## I-42m Cu2CdGeTe4 (001) on top of I4/mmm K2UO4 (001)
ML-r2SCAN+rVV10 results
remark: this method failed a lab check
work of interfacial separation: 0.49 J m⁻²

## Im-3m W (110) on top of F-43m YNiBi (110)
ML-r2SCAN+rVV10 results
remark: this method failed a lab check
work of interfacial separation: 3.19 J m⁻²

## P6_3/mmc Tm (0001) on top of P6_3/mmc Nb2GaC (0001)
ML-r2SCAN+rVV10 results
remark: this method failed a lab check
work of interfacial separation: 3.61 J m⁻²

## C2/c Bi2Se3O10 (100) on top of Cmc2_1 BaMgF4 (010), coincidence cell 2
ML-r2SCAN+rVV10 results
remark: this method failed a lab check
work of interfacial separation: 0.31 J m⁻²

## Fddd TiSi2 (111) on top of I4/mmm Pt2Si (112), coincidence cell 2
ML-r2SCAN+rVV10 results
remark: this method failed a lab check
work of interfacial separation: 2.85 J m⁻²

## Fm-3m NdTe (100) on top of P2_1/c MoO2 (100), coincidence cell 3
ML-r2SCAN+rVV10 results
remark: this method failed a lab check
work of interfacial separation: 1.48 J m⁻²

## I4/mcm RbN3 (100) on top of Cmc2_1 Si2N2O (110)
ML-r2SCAN+rVV10 results
remark: this method failed a lab check
work of interfacial separation: 1.13 J m⁻²

## Pnma GeS (100) on top of Fm-3m LiI (110)
ML-r2SCAN+rVV10 results
remark: this method failed a lab check
work of interfacial separation: 0.23 J m⁻²

## Fm-3m Ag(100) on Pm-3m TlCl(110)
ML-r2SCAN+rVV10 results
remark: this method failed a lab check
work of interfacial separation: 0.70 J m⁻²

## R-3m CdCl2 (0001) on top of Fm-3m ZrC (100)
ML-r2SCAN+rVV10 results
remark: this method failed a lab check
work of interfacial separation: 0.36 J m⁻²

## Cmcm NbB (010) on top of I4/mmm Ba3In2O6 (001)
ML-r2SCAN+rVV10 results
remark: this method failed a lab check
work of interfacial separation: 2.13 J m⁻²

## I4/mmm In (110) on top of P4/nmm Bi2OS2 (001)
ML-r2SCAN+rVV10 results
remark: this method failed a lab check
work of interfacial separation: 0.51 J m⁻²

## Im-3m Fe(110) on Pm-3m KMnF3(111)
ML-r2SCAN+rVV10 results
remark: this method failed a lab check
work of interfacial separation: 1.24 J m⁻²

## P4_32_12 SiO2 (001) on top of P-3m1 La2O2S (01-11)
ML-r2SCAN+rVV10 results
remark: this method failed a lab check
work of interfacial separation: 2.02 J m⁻²

## Pnma SrNbO3(010) on I4/mmm Ba2ZrO4(001)
ML-r2SCAN+rVV10 results
remark: this method failed a lab check
work of interfacial separation: 2.62 J m⁻²

## I41/amd YSi2(001) on F-43m InP(111)B, fit 3
ML-r2SCAN+rVV10 results
remark: this method failed a lab check
work of interfacial separation: 1.77 J m⁻²

## I4/mmm Bi2O2Se (101) on top of Pm-3m CuAu3 (110)
ML-r2SCAN+rVV10 results
remark: this method failed a lab check
work of interfacial separation: 1.27 J m⁻²

## P-3m1 SrZn2P2 (0001) on top of Pnnm FeP2 (010)
ML-r2SCAN+rVV10 results
remark: this method failed a lab check
work of interfacial separation: 0.97 J m⁻²

## I4_1/amd YSi2 (001) on top of Fd-3m Si (110)
ML-r2SCAN+rVV10 results
remark: this method failed a lab check
work of interfacial separation: 2.07 J m⁻²

## Pbcn Rh2O3 (001) on top of P2/c ZnWO4 (110)
ML-r2SCAN+rVV10 results
remark: this method failed a lab check
work of interfacial separation: 1.49 J m⁻²

## I4/m Nb5Se4 (100) on top of Pnnm CuSe2 (101)
ML-r2SCAN+rVV10 results
remark: this method failed a lab check
work of interfacial separation: 0.81 J m⁻²

## Fm-3m LiCl (100) on top of P6_3mc BeO (10-10)
ML-r2SCAN+rVV10 results
remark: this method failed a lab check
work of interfacial separation: 0.44 J m⁻²

## C2/c LaNbO4 (010) on top of P6/mmm YbSi2 (10-11), coincidence cell 3
ML-r2SCAN+rVV10 results
remark: this method failed a lab check
work of interfacial separation: 0.94 J m⁻²

## P2_13 CoSi (110) on top of I4/mmm Bi2O2Te (103)
ML-r2SCAN+rVV10 results
remark: this method failed a lab check
work of interfacial separation: 1.48 J m⁻²

## Im-3m Mo (100) on top of Fm-3m PbS (110), coincidence cell 2
ML-r2SCAN+rVV10 results
remark: this method failed a lab check
work of interfacial separation: 2.50 J m⁻²

## R-3 CaSnF6 (01-12) on top of Cmc2_1 MoP2 (010)
ML-r2SCAN+rVV10 results
remark: this method failed a lab check
work of interfacial separation: 0.46 J m⁻²

## Fm-3m PbF2 (111) on top of Fm-3m Al (111)
ML-r2SCAN+rVV10 results
remark: this method failed a lab check
work of interfacial separation: 0.98 J m⁻²

## Pm-3m MgAu (110) on top of F-43m ErAuSn (110), coincidence cell 3
ML-r2SCAN+rVV10 results
remark: this method failed a lab check
work of interfacial separation: 2.08 J m⁻²

## P42/nmc HfO2(100) on Fm-3m SrS(100)
ML-r2SCAN+rVV10 results
remark: this method failed a lab check
work of interfacial separation: 0.95 J m⁻²

## R32 Ni3Se2 (10-11) on top of Fm-3m Cu (111), coincidence cell 4
ML-r2SCAN+rVV10 results
remark: this method failed a lab check
work of interfacial separation: 1.80 J m⁻²

## Im-3m Ta (100) on top of P6_3/mmc CaIn2P2 (0001)
ML-r2SCAN+rVV10 results
remark: this method failed a lab check
work of interfacial separation: 2.83 J m⁻²

## P6_3mc CdS (10-10) on top of Cmc2_1 Ag2GeS3 (100)
ML-r2SCAN+rVV10 results
remark: this method failed a lab check
work of interfacial separation: 0.40 J m⁻²